A fitted model's guesses (not simulated directly).

Li2GaAlS4 (space group P-1), at a temperature of 300 K / ML-r2SCAN meta-GGA / monoisotopic lattice thermal conductivity: 9.3 W/mK
YMg4Ga3N4O4 (space group P1), at a temperature of 300 K / ML-r2SCAN meta-GGA / monoisotopic lattice thermal conductivity: 17.9 W/mK